Estimated by a model fitted to DFT

Ag on Ga's site next to Hf on Ga's site in β-Ga2O3 (C2/m) was studied in ML-predicted DFT-HSE06, where its binding energy Eb for (Ag_{Ga}-Hf_{Ga})[2+] from Ag_{Ga}[+] + Hf_{Ga}[+] (isolated defects minus complex) equals -0.2 eV. Within surrogate DFT-HSE06, boron-site hafnium adjacent to a hydrogen interstitial (Hf_{B}–H_{i}) in h-boron nitride (#194) is found to have a binding energy Eb for (Hf_{B}-H_{i})[2+] from Hf_{B}[+] + H_{i}[+] (isolated defects minus complex) of 0.02 eV.